ML estimates:

When Ba4Zn2Ga7PtRh6 (Pmm2) is calculated with ML-r²SCAN, the colour CIELAB (L*) is 78.8.
We ran ML-r²SCAN on Ag4GeP10 (R3m) and found that its colour CIELAB (L*) is 68.3.
We ran ML-r²SCAN on Sc4AsP2S (P2/m) and found that its colour CIELAB (L*) is 66.5.
We ran ML-r²SCAN on Sc3Ir2Ga3 (Cmcm) and found that its colour CIELAB (L*) is 75.3.